# Estimates from a network trained on simulations for materials that may not exist

[ML-r2SCAN] BFe5Sn2 in I4/mcm, (110) facet: WF = 4.5 eV
[ML-r2SCAN] Al5O12Tm3 garnet: electron effective mass = 0.9 m0